{"compound": "zinc-blende ZnTe", "system": "nitrogen replacing tellurium (N_Te)", "method": "ML-HSE06", "remark": "further charges may be stable", "acceptor ionization energy (1−/0) [eV]": 0.1}
{"compound": "In2Ba4Te2Se5", "space_group": "P4/mbm", "system": "nickel replacing indium (Ni_In)", "method": "ML-r2SCAN+rVV10 with HSE06 band edges", "remark": "further charges may be stable", "acceptor ionization energy (1−/0) [eV]": 0.8}
{"compound": "Au4SiP8", "space_group": "I41/a", "system": "B on Si's site", "method": "ML-HSE06", "remark": "further charges may be stable", "acceptor ionization energy (1−/0) [eV]": 0.0}
{"compound": "YBiSe3", "space_group": "P21/m", "system": "N on Bi's site", "method": "ML-HSE06", "remark": "further charges may be stable", "acceptor ionization energy (1−/0) [eV]": 1.0}
{"compound": "scandium rhodium fluoride ScRhF6", "space_group": "R-3", "system": "oxygen replacing fluorine (O_F)", "method": "ML-HSE06", "remark": "further charges may be stable", "acceptor ionization energy (1−/0) [eV]": 2.7}
{"compound": "strontium molybdate", "space_group": "P21/c", "system": "hydrogen interstitial defect (H_i)", "method": "ML-DD-RSH-CAM", "remark": "further charges may be stable", "acceptor ionization energy (1−/0) [eV]": 6.5}
{"compound": "magnesium tungsten nitride Mg3WN4", "space_group": "Pmn21", "system": "vacancy on the nitrogen sublattice (V_N)", "method": "ML-HSE06", "remark": "further charges may be stable", "acceptor ionization energy (1−/0) [eV]": 3.9}
{"compound": "lanthanum sulfide LaS3", "space_group": "P21/m", "system": "vacancy on the lanthanum sublattice (V_La)", "method": "ML-r2SCAN+rVV10 with HSE06 band edges", "remark": "further charges may be stable", "acceptor ionization energy (1−/0) [eV]": 0.8}
{"compound": "cadmium hafnium sulfide Cd3HfS4", "space_group": "P-43m", "system": "antisite cadmium on the hafnium sublattice (Cd_Hf)", "method": "ML-r2SCAN with HSE06 band edges", "remark": "further charges may be stable", "acceptor ionization energy (1−/0) [eV]": 0.5}
{"compound": "silver(I) molybdate", "space_group": "Cmcm", "system": "tantalum replacing molybdenum (Ta_Mo)", "method": "ML-HSE06", "remark": "further charges may be stable", "acceptor ionization energy (1−/0) [eV]": 0.7}
{"compound": "cobalt(III) fluoride", "space_group": "Pnma", "system": "fluorine self-interstitial (F_i)", "method": "ML-HSE06", "remark": "further charges may be stable", "acceptor ionization energy (1−/0) [eV]": 2.6}
{"compound": "YCsSiS4", "space_group": "P212121", "system": "strontium replacing cesium (Sr_Cs)", "method": "ML-DD-RSH-CAM", "remark": "further charges may be stable", "acceptor ionization energy (1−/0) [eV]": 4.5}
{"compound": "Sb2O5", "space_group": "C2/m", "system": "Sb vacancy", "method": "ML-r2SCAN with HSE06 band edges", "remark": "further charges may be stable", "acceptor ionization energy (1−/0) [eV]": 1.8}
{"compound": "Ni6Zn2Rb6Ge3O17", "space_group": "C2", "system": "antisite germanium on the nickel sublattice (Ge_Ni)", "method": "ML-DD-RSH-CAM", "remark": "further charges may be stable", "acceptor ionization energy (1−/0) [eV]": 5.3}
{"compound": "yttrium iron oxide YFeO2", "space_group": "R-3m", "system": "oxygen self-interstitial (O_i)", "method": "ML-HSE06", "remark": "further charges may be stable", "acceptor ionization energy (1−/0) [eV]": 1.0}
{"compound": "strontium tungstate", "space_group": "I41/a", "system": "lithium replacing strontium (Li_Sr)", "method": "ML-r2SCAN with HSE06 band edges", "remark": "further charges may be stable", "acceptor ionization energy (1−/0) [eV]": 1.2}
{"compound": "GaSiO3", "space_group": "P-31m", "system": "fluorine replacing oxygen (F_O)", "method": "ML-HSE06", "remark": "further charges may be stable", "acceptor ionization energy (1−/0) [eV]": 4.4}
{"compound": "yttrium oxysulphide", "space_group": "P-3m1", "system": "nitrogen replacing oxygen (N_O)", "method": "ML-HSE06", "remark": "further charges may be stable", "acceptor ionization energy (1−/0) [eV]": 1.1}
{"compound": "tantalum niobium oxide TaNbO5", "space_group": "P21/c", "system": "antisite niobium on the tantalum sublattice (Nb_Ta)", "method": "ML-r2SCAN with HSE06 band edges", "remark": "further charges may be stable", "acceptor ionization energy (1−/0) [eV]": 4.0}
{"compound": "strontium calcium zinc arsenide SrCaZn2As3", "space_group": "C2/m", "system": "lithium replacing zinc (Li_Zn)", "method": "ML-r2SCAN with HSE06 band edges", "remark": "further charges may be stable", "acceptor ionization energy (1−/0) [eV]": 0.0}
{"compound": "beryllia", "space_group": "P63mc", "system": "tellurium replacing beryllium (Te_Be)", "method": "ML-DD-RSH-CAM", "remark": "further charges may be stable", "acceptor ionization energy (1−/0) [eV]": 7.6}
{"compound": "chalcopyrite lithium aluminum telluride", "system": "platinum replacing aluminum (Pt_Al)", "method": "ML-HSE06", "remark": "further charges may be stable", "acceptor ionization energy (1−/0) [eV]": 1.2}
{"compound": "EuSbS4", "space_group": "C2/c", "system": "silicon replacing europium (Si_Eu)", "method": "ML-HSE06", "remark": "further charges may be stable", "acceptor ionization energy (1−/0) [eV]": 1.0}
{"compound": "ordered Ga0.25Al1.75O3", "space_group": "R-3", "system": "vanadium replacing aluminum", "method": "ML-DD-RSH-CAM", "remark": "further charges may be stable", "acceptor ionization energy (1−/0) [eV]": 6.0}
{"compound": "strontium scandium gallium sulfide Sr2ScGaS5", "space_group": "Cmc21", "system": "nitrogen replacing sulfur (N_S)", "method": "ML-HSE06", "remark": "further charges may be stable", "acceptor ionization energy (1−/0) [eV]": 0.9}
{"compound": "ordered In0.25Al0.75P", "space_group": "P-43m", "system": "tantalum replacing indium (Ta_In)", "method": "ML-HSE06", "remark": "further charges may be stable", "acceptor ionization energy (1−/0) [eV]": 2.4}
{"compound": "VK3O3S", "space_group": "P21/m", "system": "nitrogen replacing oxygen (N_O)", "method": "ML-r2SCAN with HSE06 band edges", "remark": "further charges may be stable", "acceptor ionization energy (1−/0) [eV]": 1.8}
{"compound": "ZnNiSi2O6", "space_group": "C2/c", "system": "Ni on Si's site", "method": "ML-HSE06", "remark": "further charges may be stable", "acceptor ionization energy (1−/0) [eV]": 1.4}
{"compound": "LiGeF5", "space_group": "C2/c", "system": "fluorine self-interstitial (F_i)", "method": "ML-r2SCAN with HSE06 band edges", "remark": "further charges may be stable", "acceptor ionization energy (1−/0) [eV]": 3.3}
{"compound": "ordered ZrSe0.5S1.5", "space_group": "R-3m", "system": "vacancy on the selenium sublattice (V_Se)", "method": "ML-r2SCAN+rVV10 with HSE06 band edges", "remark": "further charges may be stable", "acceptor ionization energy (1−/0) [eV]": 1.4}
{"compound": "LiSO4·H2O", "space_group": "C2/c", "system": "carbon replacing oxygen (C_O)", "method": "ML-r2SCAN with HSE06 band edges", "remark": "further charges may be stable", "acceptor ionization energy (1−/0) [eV]": 3.7}
{"compound": "silicon diselenide", "space_group": "Ibam", "system": "aluminum replacing silicon (Al_Si)", "method": "ML-r2SCAN+rVV10 with HSE06 band edges", "remark": "further charges may be stable", "acceptor ionization energy (1−/0) [eV]": 0.7}